# ML estimates for known or invented materials (not calculations)

We ran ML-r2SCAN+rVV10 with HSE06 band edges on the Ag (111)/CuAlO2 (01−12) interface and found that its Schottky barrier to the conduction band is 1.54 eV.
We ran ML-r2SCAN+rVV10 with HSE06 band edges on the Na (110)/NaCl (001) interface and found that its Schottky barrier to the conduction band is 1.28 eV.
When the Ag (001)/YF3 (010) interface is calculated with ML-r2SCAN+rVV10 with HSE06 band edges, the Schottky barrier to the conduction band is 3.53 eV.
We ran ML-r2SCAN+rVV10 with HSE06 band edges on the CuAu (101)/V2O5 (001) interface and found that its Schottky barrier to the conduction band is 0.52 eV.
When the Ni (111)/Y2Si2O7 (110) interface is calculated with ML-r2SCAN+rVV10 with HSE06 band edges, the Schottky barrier to the conduction band is 2.59 eV.
When the Sb (0001)/BaO (001) interface is calculated with ML-r2SCAN+rVV10 with HSE06 band edges, the Schottky barrier to the conduction band is 2.17 eV.
When Ca(001) on ZrSiO4(100) (zircon structure) is calculated with ML-r2SCAN+rVV10 with HSE06 band edges, the Schottky barrier to the conduction band is 1.12 eV.
We ran ML-r2SCAN+rVV10 with HSE06 band edges on the CoAl (110)/Ta2O5 (110) interface and found that its Schottky barrier to the conduction band is 1.48 eV.
We ran ML-r2SCAN+rVV10 with HSE06 band edges on the Cu3Au (111)/PbWO4 (101) interface and found that its Schottky barrier to the conduction band is 2.07 eV.
When the Cd (0001)/layered boron nitride-structured BN (0001) interface is calculated with ML-r2SCAN+rVV10 with HSE06 band edges, the Schottky barrier to the conduction band is 2.69 eV.
We ran ML-r2SCAN+rVV10 with HSE06 band edges on the Ru (0001)/LaOCl (001) interface and found that its Schottky barrier to the conduction band is 1.78 eV.
We ran ML-r2SCAN+rVV10 with HSE06 band edges on the Al (111)/Li3PO4 (110) interface and found that its Schottky barrier to the conduction band is 3.84 eV.
When the CuZn (110)/NaCl (001) interface is calculated with ML-r2SCAN+rVV10 with HSE06 band edges, the Schottky barrier to the conduction band is 3.44 eV.
We ran ML-r2SCAN+rVV10 with HSE06 band edges on the Cu3Au (111)/polar orthorhombic hafnia-structured HfO2 (100) interface and found that its Schottky barrier to the conduction band is 1.94 eV.
When the Fe (110)/WO3 (010) interface is calculated with ML-r2SCAN+rVV10 with HSE06 band edges, the Schottky barrier to the conduction band is -0.10 eV.
We ran ML-r2SCAN+rVV10 with HSE06 band edges on the Pt (111)/BaO (001) interface and found that its Schottky barrier to the conduction band is 2.10 eV.
When the Fe (110)/corundum-structured In2O3 (01−12) interface is calculated with ML-r2SCAN+rVV10 with HSE06 band edges, the Schottky barrier to the conduction band is -0.47 eV.
We ran ML-r2SCAN+rVV10 with HSE06 band edges on the Ag (111)/Li2O (111) interface and found that its Schottky barrier to the conduction band is 5.06 eV.
When V(110) on WO3(−101) (monoclinic tungsten trioxide structure) is calculated with ML-r2SCAN+rVV10 with HSE06 band edges, the Schottky barrier to the conduction band is -0.10 eV.
We ran ML-r2SCAN+rVV10 with HSE06 band edges on the CuPd (110)/Ta2O5 (111) interface and found that its Schottky barrier to the conduction band is 1.38 eV.
When Mo(110) on BAs(110) (zinc blende structure) is calculated with ML-r2SCAN+rVV10 with HSE06 band edges, the Schottky barrier to the conduction band is 1.40 eV.
When Ni(001) on Nb2O5(100) (B-type pentoxide structure) is calculated with ML-r2SCAN+rVV10 with HSE06 band edges, the Schottky barrier to the conduction band is 0.56 eV.
We ran ML-r2SCAN+rVV10 with HSE06 band edges on the RuAl (110)/B2O3 (01−11) interface and found that its Schottky barrier to the conduction band is 3.31 eV.
When Os(0001) on CeO2(110) (fluorite structure) is calculated with ML-r2SCAN+rVV10 with HSE06 band edges, the Schottky barrier to the conduction band is 0.83 eV.
When the Cd (0001)/SrO (110) interface is calculated with ML-r2SCAN+rVV10 with HSE06 band edges, the Schottky barrier to the conduction band is 1.53 eV.
When Co(0001) on LaInO3(010) (orthorhombic perovskite structure) is calculated with ML-r2SCAN+rVV10 with HSE06 band edges, the Schottky barrier to the conduction band is 1.77 eV.
When the Au (111)/WO3 (−101) interface is calculated with ML-r2SCAN+rVV10 with HSE06 band edges, the Schottky barrier to the conduction band is 0.15 eV.
When the Sn (100)/Y2SiO5 (−111) interface is calculated with ML-r2SCAN+rVV10 with HSE06 band edges, the Schottky barrier to the conduction band is 2.92 eV.
When CuZn(110) on HfGeO4(112) (scheelite structure) is calculated with ML-r2SCAN+rVV10 with HSE06 band edges, the Schottky barrier to the conduction band is 2.77 eV.
When the Ni (111)/Sc2Si2O7 (111) interface is calculated with ML-r2SCAN+rVV10 with HSE06 band edges, the Schottky barrier to the conduction band is 2.29 eV.
We ran ML-r2SCAN+rVV10 with HSE06 band edges on the Ir (001)/GaPO4 (01−12) interface and found that its Schottky barrier to the conduction band is 2.81 eV.
We ran ML-r2SCAN+rVV10 with HSE06 band edges on the Co (0001)/LiGaO2 (010) interface and found that its Schottky barrier to the conduction band is 1.53 eV.